film of TiCu$_{2}$Al on 3C-SiC(110) by ML-r2SCAN with HSE06 band edges (remark: this method failed a lab check) -> n-type Schottky barrier 0.5 eV
Fe1 Se5 Zn4 (space group Cm, No. 8), T = 300 K by ML-r2SCAN+rVV10 -> lattice thermal conductivity without isotope scattering 12 W/(m·K)
Al3 Bi1 Te6 (space group P$\bar{3}$1m, No. 162) by ML-r2SCAN+rVV10, quasi-harmonic to first order -> r2SCAN-calculated average linear thermal expansivity at T = 300 K 12 ×10⁻⁶ K⁻¹
Ga1 In1 P2 (space group R3m, No. 160), substitutional Sn impurity at the Ga site (SnGa), in the growth environment that most promotes this defect by ML-r2SCAN with HSE06 band edges (remark: further charges may be stable) -> formation energy for E$_{F}$ in the middle of the band gap 0.0 eV
Zn(0001)/1L ZrSe$_{2}$ contact by ML-r2SCAN+rVV10 with HSE06 band edges (remark: this method failed a lab check) -> n-type Schottky barrier 0.2 eV
Ac1 Bi2 Pa1 S7 (space group P1, No. 1) by ML-r2SCAN+rVV10 -> B$_{0}$ 51 GPa
Na5TcHgIBr8 (space group P-1) by ML-r2SCAN+rVV10 -> effective mass (holes) 4 mₑ
As2 Ba1 Mo7 Ta6 (space group P$\bar{3}$m1, No. 164) by ML-DFT (r2SCAN) -> E$_{f}$ -0.3 eV per atom
Ge2 Mg6 Se12 Si1 (space group I$\bar{4}$2m, No. 121) by ML-r2SCAN+rVV10 -> effective mass (holes) 1.7 mₑ
MgAl2SnP4 (space group I-42m), temperature: 300 by ML-r2SCAN+rVV10 -> κ$_{L}$ (avg., isotopically pure, 300 K, r2SCAN-BTE) 30 W/(m·K)
Fe1 Zn8 (space group I4/mmm, No. 139), (101) surface plane by ML-DFT (r2SCAN) -> workfunction 4.3 eV
Fe6Co2ReB2Mo3W4 (space group P1) by ML-DFT (r2SCAN) -> predicted band-gap energy 0.0 eV
Cl1 Mo1 O4 Pr1 (space group P$\bar{1}$, No. 2), (100) surface plane, from the bulk band edges by ML-hybrid DFT (HSE06) (remark: 4f levels left out) -> valence band maximum below the vacuum level 9.1 eV
Pbca ZnSb(010) on I4/mcm SrS2(100) by ML-r2SCAN+rVV10 with HSE06 band edges -> valence-band edge of ZnSb above that of SrS$_{2}$ 0.8 eV
Co1 Mn1 O5 Y1 (space group Pbam, No. 55) by ML-PBEsol+U -> static dielectric constant κ 15
Ta$_{3}$Fe on a-ZrO$_{2}$ by ML-DFT (r2SCAN) (remark: a learned potential made the glass; this method failed a lab check) -> gate electrode EWF 3.9 eV
amorphous Ge$_{33}$As$_{30}$Te$_{27}$Se$_{10}$ by ML-hybrid DFT (HSE06) (remark: a learned potential made the glass) -> predicted E$_{g}$ excluding tail states 1.4 eV
film of Mo(110) on CaMoO$_{4}$(112) by ML-r2SCAN+rVV10 with HSE06 band edges -> n-type Schottky barrier 0.6 eV
amorphous Sb24Ga22Se54 by ML-DFT (r2SCAN) (remark: a learned potential made the glass) -> ε$_{s}$ 20
amorphous Hf$_{0.95}$Nb$_{0.05}$O$_{x}$N$_{y}$ (N/(N+O) = 0.77) by ML-r2SCAN+rVV10 (remark: a learned potential made the glass) -> volumetric mass density 10.1 g/cm^3
amorphous SiO2/HfO2 with an oxide layer of 75% Zr and 25% Gd by ML-DFT (r2SCAN) (remark: a learned potential made the glass; this method failed a lab check; the HfO2 is largely crystalline) -> change in threshold voltage -0.17 V
amorphous Sc$_{2}$O$_{3}$/Al$_{2}$O$_{3}$/La$_{2}$O$_{3}$-doped SiO$_{2}$ (12.8 mol% Sc$_{2}$O$_{3}$, 4.9 mol% Al$_{2}$O$_{3}$ and 4.3 mol% La$_{2}$O$_{3}$) by ML-DFT (r2SCAN) (remark: a learned potential made the glass) -> E$_{form}$ -3.1 eV per atom
Al3 Co4 Rh4 Te1 Zn3 (space group Pm, No. 6) by ML-DFT (r2SCAN) -> B$_{0}$ 161 GPa
Ba3 H2 O6 Si2 (space group P$\bar{3}$m1, No. 164), neutral Si vacancy defect (VSi), Si-rich growth conditions by ML-r2SCAN+rVV10 -> defect formation enthalpy ΔH$_{f}$ 9.6 eV
amorphous Zr$_{78}$Si$_{12}$N$_{5}$Cu$_{5}$ by ML-DFT (r2SCAN) (remark: a learned potential made the glass) -> E$_{form}$ -0.3 eV per atom
Ba1 F7 Ni1 Zn1 (space group P2$_{1}$/c, No. 14), (12$\bar{1}$) surface plane, from the bulk band edges by ML-r2SCAN+U -> valence band maximum below the vacuum level 8.3 eV
Ba18 Fe9 Pt3 Sn2 (space group Pmm2, No. 25) by ML-DFT (r2SCAN) -> E$_{f}$ -0.1 eV per atom
Rh on AlAs(110) by ML-DFT (r2SCAN) -> interfacial energy γ -0.2 J m⁻²
C$_{8}$H$_{18}$MnN$_{16}$O$_{6}$ (space group P$\bar{1}$, No. 2) by ML-DD-r2SCANH with spin-orbit coupling -> predicted band-gap energy 4.2 eV
Ag1 P1 S3 Sc1 (space group Cmc2$_{1}$, No. 36), vacancy-mediated Ag self-diffusion, ion charge: 1, path: the easiest by ML-HSE06 on a learned potential's paths -> migration barrier 0.5 eV
Cd1 O7 Pd2 Si2 (space group P4$_{2}$/mnm, No. 136) by ML-DD-r2SCANH with spin-orbit coupling -> predicted band-gap energy 3.9 eV
amorphous Hf63Y23Ni14 oxynitride with 47% N by ML-r2SCAN+rVV10 (remark: a learned potential made the glass) -> E$_{form}$ -2.6 eV per atom